{"compound": "LuNbO4", "space_group": "I41/a", "system": "Cl on O's site", "method": "ML-r²SCAN with HSE06 band edges", "remark": "further charges may be stable", "ε(+/0) − Ev [eV]": 3.88}